H at an interstitial site (H_i) in β-Fe2Mo3O12 was studied in an ML model of the study of a defect (r2SCAN, against HSE06's band edges) (remark: further charges may be stable), where its defect formation enthalpy at mid-gap EF under the growth conditions most favourable to the defect equals -0.2 eV.
P-3m1 Ba3MgNb2O9(11-20)/P-4m2 InGaAs2(100) [zincblende (110)] was studied in ML-r2SCAN+rVV10 with HSE06 band edges, where its valence-band edge of the film above that of the substrate equals -3.4 eV.
Within ML-DFT-r2SCAN, Mg2CdO3 [No. 164] is found to have a r2SCAN high-frequency relative permittivity of 3.8.
Ge3S (112) [No. 63] was studied in ML-BEEF-vdW, on RPBE's structures, where its BEEF-vdW adsorption energy of OOH equals 3.1 eV.
Within ML-DFT-r2SCAN, Na2BaMg(PO4)2 (01-12) [No. 147] is found to have a surface formation energy of 0.8 J m⁻².
NdMoO4Br [No. 55] was studied in ML-DFT-r2SCAN, where its hole effective mass mh* equals 1.2 m0.
Within ML-r2SCAN+rVV10 with HSE06 band edges, monolayer h-BN/HfN(100) (remark: this method failed a lab check) is found to have a ΦBn of 0.7 eV.
F-43m GaAs(110) on Cmc21 SrBi2Ta2O9(100) was studied in ML-r2SCAN+rVV10 with HSE06 band edges, where its valence-band edge of the film above that of the substrate equals 2.9 eV.